{"compound": "Sn4C2PSe", "space_group": "C2/m", "method": "ML-r2SCAN", "resistivity times mean free path [×10⁻¹⁶ Ω m²]": 20.8}
{"compound": "Ti2Ni2RhPtAg2", "space_group": "P-4m2", "method": "ML-r2SCAN", "resistivity times mean free path [×10⁻¹⁶ Ω m²]": 14.0}
{"compound": "manganese gallium boride (Mn2GaB6)", "space_group": "P6/mmm", "method": "ML-r2SCAN", "resistivity times mean free path [×10⁻¹⁶ Ω m²]": 27.0}
{"compound": "La6Ag5Co", "space_group": "Cmmm", "method": "ML-r2SCAN", "resistivity times mean free path [×10⁻¹⁶ Ω m²]": 18.3}
{"compound": "Sn5AuTe4", "space_group": "I4/mmm", "method": "ML-r2SCAN+rVV10", "resistivity times mean free path [×10⁻¹⁶ Ω m²]": 24.6}
{"compound": "intermetallic Ba3Zr4Li4", "space_group": "I-43m", "method": "ML-r2SCAN", "resistivity times mean free path [×10⁻¹⁶ Ω m²]": 48.7}
{"compound": "intermetallic MgPd4Cd5", "space_group": "C2/m", "method": "ML-r2SCAN", "resistivity times mean free path [×10⁻¹⁶ Ω m²]": 12.2}
{"compound": "ICr4O12", "space_group": "I4/mmm", "method": "ML-r2SCAN+U", "resistivity times mean free path [×10⁻¹⁶ Ω m²]": 90}
{"compound": "barium strontium iron silicide (Ba3SrFe10Si4)", "space_group": "P1", "method": "ML-r2SCAN", "resistivity times mean free path [×10⁻¹⁶ Ω m²]": 43.3}
{"compound": "calcium iridium rhodium boride (Ca2Ir2Rh3B4)", "space_group": "Fmmm", "method": "ML-r2SCAN", "resistivity times mean free path [×10⁻¹⁶ Ω m²]": 18.6}
{"compound": "intermetallic Hf3Pt", "space_group": "Fm-3m", "method": "ML-r2SCAN", "resistivity times mean free path [×10⁻¹⁶ Ω m²]": 15.9}
{"compound": "intermetallic CeIr3Sc2", "space_group": "P6/mmm", "method": "ML-r2SCAN", "resistivity times mean free path [×10⁻¹⁶ Ω m²]": 17.1}
{"compound": "intermetallic Ba2Ni3Ir4", "space_group": "P2_1/c", "method": "ML-r2SCAN", "resistivity times mean free path [×10⁻¹⁶ Ω m²]": 30.6}
{"compound": "magnesium nickel boride (MgNi5B2)", "space_group": "P-1", "method": "ML-r2SCAN", "resistivity times mean free path [×10⁻¹⁶ Ω m²]": 14.2}
{"compound": "intermetallic SrRhCu", "space_group": "Imma", "method": "ML-r2SCAN", "resistivity times mean free path [×10⁻¹⁶ Ω m²]": 16.2}
{"compound": "YKCuTe3", "space_group": "P2/c", "method": "ML-r2SCAN+rVV10", "resistivity times mean free path [×10⁻¹⁶ Ω m²]": 46.3}
{"compound": "intermetallic Y5IrAg4", "space_group": "P4/mmm", "method": "ML-r2SCAN", "resistivity times mean free path [×10⁻¹⁶ Ω m²]": 13.4}
{"compound": "LaSc4CoSn4Rh", "space_group": "R3m", "method": "ML-r2SCAN", "resistivity times mean free path [×10⁻¹⁶ Ω m²]": 46.4}
{"compound": "bismuth tin selenide (Bi3SnSe6)", "space_group": "P2_1/m", "method": "ML-r2SCAN+rVV10", "resistivity times mean free path [×10⁻¹⁶ Ω m²]": 76}
{"compound": "intermetallic MnPd9Bi2", "space_group": "P4/mmm", "method": "ML-r2SCAN", "resistivity times mean free path [×10⁻¹⁶ Ω m²]": 37.6}
{"compound": "intermetallic Sc5PtAu4", "space_group": "P4/mmm", "method": "ML-r2SCAN", "resistivity times mean free path [×10⁻¹⁶ Ω m²]": 10.4}
{"compound": "Y2GeAs14Pd2Rh", "space_group": "Amm2", "method": "ML-r2SCAN", "resistivity times mean free path [×10⁻¹⁶ Ω m²]": 32.5}
{"compound": "intermetallic CaSc18Bi7Rh40", "space_group": "Immm", "method": "ML-r2SCAN", "resistivity times mean free path [×10⁻¹⁶ Ω m²]": 21.5}
{"compound": "intermetallic V3Co8Pd4", "space_group": "Fmmm", "method": "ML-r2SCAN", "resistivity times mean free path [×10⁻¹⁶ Ω m²]": 16.2}
{"compound": "SrAlSi", "space_group": "P-6m2", "method": "ML-r2SCAN", "resistivity times mean free path [×10⁻¹⁶ Ω m²]": 20.8}
{"compound": "intermetallic Tb2Cu7NiAg2", "space_group": "Pmma", "method": "ML-r2SCAN", "resistivity times mean free path [×10⁻¹⁶ Ω m²]": 15.1}
{"compound": "manganese antimonide (Mn3Sb)", "space_group": "I4/mmm", "method": "ML-r2SCAN", "resistivity times mean free path [×10⁻¹⁶ Ω m²]": 16.5}
{"compound": "intermetallic TaRh3", "space_group": "Pm-3m", "method": "ML-r2SCAN", "resistivity times mean free path [×10⁻¹⁶ Ω m²]": 9.9}
{"compound": "cadmium iridium oxide (CdIrO4)", "space_group": "P1", "method": "ML-r2SCAN+U", "resistivity times mean free path [×10⁻¹⁶ Ω m²]": 247}
{"compound": "ScTa6Ti3Cr2C8", "space_group": "P1", "method": "ML-r2SCAN", "resistivity times mean free path [×10⁻¹⁶ Ω m²]": 35.6}
{"compound": "barium copper carbide (BaCuC)", "space_group": "P4/nmm", "method": "ML-r2SCAN+rVV10", "resistivity times mean free path [×10⁻¹⁶ Ω m²]": 20.3}
{"compound": "copper nickel silicide (CuNi4Si2)", "space_group": "P4_2/mnm", "method": "ML-r2SCAN", "resistivity times mean free path [×10⁻¹⁶ Ω m²]": 11.3}